# Machine-learning estimates for real and hypothetical materials

Ca2MgAl in P4/mmm
functional: ML-r2SCAN
imaginary part of the relative permittivity at 633 nm: 13.6

Al2Zn4Co4Os in P63/mmc
functional: ML-r2SCAN
imaginary part of the relative permittivity at 633 nm: 22.0

Zn4Ga3Ag2Sn3 in Cmmm
functional: ML-r2SCAN
imaginary part of the relative permittivity at 633 nm: 25.4

TiMo3 in P21/m
functional: ML-r2SCAN
imaginary part of the relative permittivity at 633 nm: 30.0

PdAlO2 in P63/mmc
functional: ML-r2SCAN
imaginary part of the relative permittivity at 633 nm: 3.5

Y3Ni6Al2 in Im-3m
functional: ML-r2SCAN
imaginary part of the relative permittivity at 633 nm: 25.2

Ca6ScIn2Ru3 in P4/mmm
functional: ML-r2SCAN
imaginary part of the relative permittivity at 633 nm: 12.8

CoZnAl in I4mm
functional: ML-r2SCAN
imaginary part of the relative permittivity at 633 nm: 21.7